Output of a DFT surrogate for possibly hypothetical materials (not simulated directly):

ML-r2SCAN meta-GGA run on ScZr₅N₄ [C2/m, #12] finished: bulk modulus (K) = 184 GPa